Surrogate-model predictions

1. wurtzite ZnO, Al_Zn-Mn_i pair: ML-HSE06 binding energy (positive if they attract) (Al_Zn(+1) + Mn_i(+3) → Al_Zn–Mn_i(+4)) -1.52 eV
2. In0.5Ga0.5As, with In and Ga in alternate (001) planes (the real alloy is mostly random), nearest-neighbor pair of a N atom at an interstitial site and an In vacancy: surrogate HSE06 binding energy (Fermi level at the valence band's top) 1.71 eV
3. quartz (SiO2) (space group P3221), one C atom in place of a host O atom adjacent to one Br atom in place of a host O atom: ML-predicted HSE06 binding energy of the complex formed via Br_O(+1) + C_O(-2) → Br_O–C_O(-1) 3.86 eV
4. 4H-SiC, nearest-neighbor pair of interstitial N and substitutional Ti on the C sublattice: ML-HSE06 fixed-charge binding energy (q = -1) 0.81 eV
5. wurtzite AlN (space group P63mc), nearest-neighbour configuration of one Sn atom in place of a host Al atom and the Si-on-Al substitution: surrogate HSE06 fixed-charge binding energy for Si_Al(+1) + Sn_Al(+1) → Si_Al–Sn_Al(+2) -0.5 eV
6. diamond cubic Si, Al_Si-Ga_Si pair: ML-HSE06 Fermi-level-dependent binding energy at the valence band's top 0.6 eV
7. bulk 2H-WS2, single Si atom replacing W with N substituting for S as its nearest neighbour: estimated HSE06 binding energy at E_F = the valence band's top 0.09 eV
8. zinc-blende GaSb, nearest-neighbour pair of an extra Li atom between lattice sites and the W_Ga substitutional defect: estimated HSE06 Fermi-level-dependent binding energy at the conduction band's bottom 0.47 eV
9. wurtzite BeO (space group P63mc), Si on Be's site next to interstitial vanadium (V, which isn't a vacancy): ML-hybrid DFT (HSE06) pair binding energy for (Si_Be-vanadium_i)³⁻ formed from Si_Be²⁻ + vanadium_i⁻ (positive if bound) 2.73 eV
10. ferroelectric orthorhombic HfO2, nearest-neighbor pair of a sodium interstitial and lithium in place of one hafnium atom: estimated HSE06 binding energy (positive if they attract) (Li_Hf(0) + Na_i(+1) → Li_Hf–Na_i(+1)) 0.9 eV
11. HfSiO4 (space group I41/amd), vacant O site next to interstitial Cu: ML-estimated HSE06 stabilization energy of the pair in v_O(0) + Cu_i(+1) → v_O–Cu_i(+1) 1.72 eV
12. zinc-blende GaP, Y_Ga substitutional defect immediately neighbouring C on the Ga sublattice: surrogate HSE06 binding energy at E_F = the conduction band's bottom 0.61 eV
13. hexagonal La2O3, Lu on La's site next to P on O's site: estimated HSE06 association energy for Lu_La(0) + P_O(-1) → Lu_La–P_O(-1) 0.38 eV
14. wurtzite GaN, nearest-neighbour configuration of the P_N substitutional defect and Ti occupying one Ga site: ML-HSE06 complex binding energy, P_N(0) + Ti_Ga(+1) → P_N–Ti_Ga(+1) 0.08 eV
15. C (space group Fd-3m), Be on C's site next to vanadium (V, which isn't a vacancy) on C's site: ML-predicted HSE06 binding energy of the complex (Be_C^{-} + vanadium_C^{+} ⇌ (Be_C–vanadium_C)^{0}, > 0 is attractive) 3.42 eV
16. zircon, ZrSiO4, complex of the Ge-on-Zr substitution and Ge occupying one Zr site at nearest-neighbour separation: ML-predicted HSE06 binding energy of the +1 complex 0.23 eV
17. monoclinic ZrO2 (space group P21/c), B on Zr's site next to interstitial Cl: ML-estimated HSE06 binding energy when E_F lies at the host's own trapped hole's level 1.54 eV
18. HfZrO4 (space group Pc), Si_Hf-Zn_Zr pair, an ordered alloy: ML-predicted HSE06 pair binding energy at total charge +2 0.78 eV
19. Si2N2O (space group Cmc21), empty O lattice site as a nearest neighbour of the Zn-on-Si substitution: ML-HSE06 binding energy (attraction positive) for Zn_Si(-2) + v_O(0) → Zn_Si–v_O(-2) 1.04 eV
20. periclase (MgO), In-on-Mg substitution paired with one Zn atom in place of a host Mg atom at nearest-neighbour distance: surrogate HSE06 binding energy of the pair in charge state +1 0.04 eV
21. theta-Al2O3, Cd on Al's site next to interstitial H: ML-estimated HSE06 stabilization energy of the pair in Cd_Al(-1) + H_i(+1) → Cd_Al–H_i(0) 0.94 eV
22. zinc-blende GaAs, complex of S on the As site and an As_i interstitial: surrogate HSE06 charge-neutral pair binding energy 1.43 eV
23. zinc-blende ZnSe (space group F-43m), F_Se substitutional defect directly beside H at an interstitial site: ML-HSE06 association energy for F_Se(+1) + H_i(+1) → F_Se–H_i(+2) 0.35 eV
24. cuprite Cu2O, interstitial H atom with one In atom in place of a host Cu atom as its nearest neighbour: ML-predicted HSE06 charge-conserving binding energy for In_Cu(0) + H_i(0) → In_Cu–H_i(0) 0.42 eV